Predictions of a model fitted to DFT (not first-principles results)

We ran ML-r²SCAN on amorphous Sr0.59Si0.33Ta0.08O1.09N0.24 (remark: a learned potential made the glass) and found that its estimated gap with tail states is 3.1 eV.

We ran ML-HSE06 on amorphous Al62Si38 oxynitride with 24% N (remark: a learned potential made the glass) and found that its estimated gap with tail states is 4.4 eV.